Surrogate-model predictions

| compound | functional | remark | interfacial work of separation [J/m²] |
|---|---|---|---|
| LaS (100) grown on Pd7Se2 (001) | ML-r2SCAN+rVV10 | - | 2.37 |
| Ag (111) grown on B (11-20) | ML-r2SCAN+rVV10 | this method failed a lab check: work of separation | 1.99 |
| TiSi2 (010) [Fddd] grown on InP (111)A | ML-r2SCAN+rVV10 | this method failed a lab check: work of separation | 1.63 |
| ZrTe2 (0001) grown on TiSi2 (001) [Fddd] | ML-r2SCAN+rVV10 | - | 0.78 |
| CoGe (100) grown on ZnCO3 (10-14) | ML-r2SCAN+rVV10 | this method failed a lab check: work of separation | 0.49 |
| SnTe (111) grown on WSe2 (0001) | ML-r2SCAN+rVV10 | - | 0.27 |
| HfRu (110) grown on WSi2 (001) | ML-r2SCAN+rVV10 | - | 4.36 |
| IrO2 (100) grown on SrN2O6 (110) | ML-r2SCAN+rVV10 | this method failed a lab check: work of separation | 1.1 |
| Cr3C2 (101) grown on BaMoO3 (110) | ML-r2SCAN+rVV10 | - | 2.49 |
| YGe3 (001) grown on WTe2 (001) | ML-r2SCAN+rVV10 | - | 0.49 |
| P63/mmc Ta2AlC(0001) on Pn-3m Cu2O(111) | ML-r2SCAN+rVV10 | this method failed a lab check: work of separation | 3.73 |
| Ni2Si (001) grown on Sr4As2O (001) | ML-r2SCAN+rVV10 | this method failed a lab check: work of separation | 1.83 |
| Co2MnAl (111) grown on ZrGe (001) | ML-r2SCAN+rVV10 | - | 3.95 |
| LaMg3 (100) grown on CaF2 (110) | ML-r2SCAN+rVV10 | this method failed a lab check: work of separation | 0.83 |
| NaRhO2 (10-14) grown on CuRhO2 (01-12) | ML-r2SCAN+rVV10 | - | 2.54 |
| Y3Ge4 (001) grown on CaBr2 (010) | ML-r2SCAN+rVV10 | this method failed a lab check: work of separation | 0.59 |